Estimates for ideal, clean interfaces

{"formula": "ZrTe₂(0001) (P3̄m1)/Ge(111) (Fd3̄m) interface", "xc": "ML-predicted r2SCAN+rVV10", "remark": "this method failed a lab check: work of separation", "W_sep [J/m2]": 0.89}
{"formula": "C2221 BaNb2O6(010) on Pnma SrCaGe(001)", "xc": "ML-predicted r2SCAN+rVV10", "W_sep [J/m2]": 1.1}